Output of a DFT surrogate for known or invented materials (not simulated directly):

Calculations on Nb2C (P-31m) with ML-r²SCAN yield a vibrational free energy (50 K) of 61.2 meV/atom.